Estimated by a model fitted to DFT

## Pm-3m LuPd(110) on P-31m CdAs2O6(10-10)
ML-predicted r²SCAN+rVV10 results
remark: this method failed a lab check: work of separation
interfacial work of separation: 4.44 J/m^2

## hexagonal Sc₅Ge₃ (101̄0)/cubic Co (110) junction
ML-predicted r²SCAN+rVV10 results
interfacial work of separation: 3.57 J/m^2

## tetragonal MgF₂ (100)/orthorhombic LaYO₃ (100) junction
ML-predicted r²SCAN+rVV10 results
interfacial work of separation: 1.11 J/m^2

## tetragonal MnPt (101)/cubic Al (100) junction
ML-predicted r²SCAN+rVV10 results
interfacial work of separation: 3.48 J/m^2

## cubic Cr (110)/orthorhombic Fe₃Al₂Si₄ (010) junction
ML-predicted r²SCAN+rVV10 results
interfacial work of separation: 3.28 J/m^2

## tetragonal ZnCN₂ (110)/hexagonal CuScO₂ (112̄2) junction
ML-predicted r²SCAN+rVV10 results
interfacial work of separation: 1.32 J/m^2

## orthorhombic ZrPtGe (001)/cubic Ac (111) junction
ML-predicted r²SCAN+rVV10 results
interfacial work of separation: 3.02 J/m^2

## Pnnm FeP2(001) on F-43m BN(110)
ML-predicted r²SCAN+rVV10 results
interfacial work of separation: 1.23 J/m^2

## Cmce Ga(111) on Im-3m Na(110)
ML-predicted r²SCAN+rVV10 results
interfacial work of separation: 1.26 J/m^2

## tetragonal FePt (001)/trigonal Ba₅Ta₄O₁₅ (0001) junction
ML-predicted r²SCAN+rVV10 results
remark: this method failed a lab check: work of separation
interfacial work of separation: 0.26 J/m^2

## hexagonal Ru (0001)/orthorhombic PtSi (011) junction
ML-predicted r²SCAN+rVV10 results
interfacial work of separation: 3.71 J/m^2

## Cr (110) bonded to Mn5Si3-type Ti₅Si₃ (101̄0)
ML-predicted r²SCAN+rVV10 results
remark: this method has passed no lab check, and failed one on pairs that react
interfacial work of separation: 4.51 J/m^2

## P6/mmm NbAu2(10-10) on Im-3m Ta(110)
ML-predicted r²SCAN+rVV10 results
interfacial work of separation: 5.01 J/m^2

## hexagonal Zr (101̄1)/cubic LaH₂ (110) junction
ML-predicted r²SCAN+rVV10 results
interfacial work of separation: 1.77 J/m^2

## P-3m1 CaI2(0001) on Pm-3m SrTiO3(100)
ML-predicted r²SCAN+rVV10 results
interfacial work of separation: 0.29 J/m^2

## hexagonal Hf (101̄1)/hexagonal Zr₅Al₃C (101̄0) junction
ML-predicted r²SCAN+rVV10 results
interfacial work of separation: 3.28 J/m^2